1. Cu2GeO4 (Fd-3m), Cu and Ge on each other's sites, charge: 0: ML-DFT-r2SCAN total energy change on exchanging the positions of two nearby atoms 2.5 eV
2. monoclinic WRh$_{4}$Ir$_{2}$ (C2/m), paired Rh-on-W and W-on-Rh antisites, charge: 0: ML-DFT-r2SCAN total energy change on exchanging the positions of two nearby atoms 0.4 eV